Calculated results with some random noise added

Se on the S site paired with a S vacancy in charge state +2 in ZnS (zinc-blende) was studied in approximate r2SCAN, where its diffusion barrier (in all three dimensions) equals 1.54 eV.